Estimates for ideal, clean interfaces

[ML-r²SCAN+rVV10] Fe2P-type Pd2Si(0001) on α-GaGeTe(0001) (remark: this method failed a lab check: work of separation): work of separation = 0.75 J/m²
[ML-r²SCAN+rVV10] orthorhombic Ni3B(001) on zircon TbVO4(110) (remark: this method failed a lab check: work of separation): work of separation = 1.6 J/m²
[ML-r²SCAN+rVV10] body-centered cubic Na(110) on M-LiTa3O8(110) (remark: this method failed a lab check: work of separation): work of separation = 1.19 J/m²
[ML-r²SCAN+rVV10] tetragonal AlInAs2(001) [zincblende (100)] on tetragonal AgLaOS(001): work of separation = 1.73 J/m²
[ML-r²SCAN+rVV10] rhombohedral GeTe(11-20) on pyrite-type PtAs2(110): work of separation = 1.32 J/m²
[ML-r²SCAN+rVV10] tetragonal CuAu(110) on hexagonal Nb5N6(10-12): work of separation = 2.07 J/m²
[ML-r²SCAN+rVV10] rhombohedral Cs2O(0001) on cubic GaN(111)A: work of separation = 0.72 J/m²
[ML-r²SCAN+rVV10] Pn-3m Ag2O(100) on P63/mmc InGaO3(10-12): work of separation = 1.25 J/m²
[ML-r²SCAN+rVV10] P-6m2 LiPd(0001) on Pm-3m SrTl(111): work of separation = 2.11 J/m²
[ML-r²SCAN+rVV10] Cu3Au-type VIr3(110) on orthorhombic YGe(001): work of separation = 3.78 J/m²
[ML-r²SCAN+rVV10] TaN(10-10) [P-6m2] on tetragonal HgCdTe2(001) [zincblende (100)] (remark: this method failed a lab check: work of separation): work of separation = 0.38 J/m²
[ML-r²SCAN+rVV10] face-centered cubic Rh(111) on cubic ZrIr3(100): work of separation = 5.35 J/m²
[ML-r²SCAN+rVV10] B1 ErAs(100) on monoclinic TiO(20-1): work of separation = 1.93 J/m²
[ML-r²SCAN+rVV10] tetragonal Si3Ge(110) [diamond structure (100)] on kesterite-type Cu2ZnSnS4(001): work of separation = 2.01 J/m²
[ML-r²SCAN+rVV10] tetragonal Cu2ZnGeS4(001) on monoclinic Ba2ZnO3(001): work of separation = 1.11 J/m²
[ML-r²SCAN+rVV10] wolframite-type InNbO4(010) on post-perovskite CaPtO3(110): work of separation = 1.98 J/m²
[ML-r²SCAN+rVV10] B3 AlSb(100) on cubic RuTe2(100): work of separation = 1.55 J/m²
[ML-r²SCAN+rVV10] rhombohedral RbLuSe2(10-14) on orthorhombic LaLuO3(111): work of separation = 1.08 J/m²
[ML-r²SCAN+rVV10] CsCl-type ErMg(111) on orthorhombic AuSn4(010): work of separation = 2.52 J/m²
[ML-r²SCAN+rVV10] face-centered cubic Au(110) on cubic Na2S(111) (remark: this method failed a lab check: work of separation): work of separation = 0.88 J/m²
[ML-r²SCAN+rVV10] Pmmn CuTe(001) on Pm-3m BaSnO3(110) (remark: this method failed a lab check: work of separation): work of separation = 0.38 J/m²
[ML-r²SCAN+rVV10] MAX-phase V2GaC(0001) on orthorhombic SiSe2(010) (remark: this method failed a lab check: work of separation): work of separation = 2.68 J/m²
[ML-r²SCAN+rVV10] P6/mmm YbSi2(11-21) on P42/nmc HfO2(001) (remark: this method failed a lab check: work of separation): work of separation = 1.13 J/m²
[ML-r²SCAN+rVV10] marcasite-type NiSb2(010) on hexagonal Ti(0001): work of separation = 3.12 J/m²
[ML-r²SCAN+rVV10] CsCl-type VTc(100) on cubic ErNiSb(110) (remark: this method failed a lab check: work of separation): work of separation = 3.22 J/m²
[ML-r²SCAN+rVV10] cubic Li2Te(111) on hexagonal ZnS(0001)A: work of separation = 0.38 J/m²
[ML-r²SCAN+rVV10] face-centered cubic Pt(111) on cubic CdTe(110) (remark: this method failed a lab check: work of separation): work of separation = 1.58 J/m²
[ML-r²SCAN+rVV10] orthorhombic AlInN2(010) [wurtzite (10-10)] on trigonal SnS2(0001): work of separation = 0.53 J/m²
[ML-r²SCAN+rVV10] orthorhombic BaPd(010) on rhombohedral KLaS2(10-14) (remark: this method failed a lab check: work of separation): work of separation = 0.78 J/m²
[ML-r²SCAN+rVV10] face-centered cubic Au(111) on SiO2(101) [I-42d] (remark: this method failed a lab check: work of separation): work of separation = 1.51 J/m²
[ML-r²SCAN+rVV10] Im-3m Ta(100) on P42/mnm MgSb2O6(100) (remark: this method failed a lab check: work of separation): work of separation = 4.24 J/m²
[ML-r²SCAN+rVV10] Pnma GdAlO3(110) on Fm-3m K2Pt(111): work of separation = 1.14 J/m²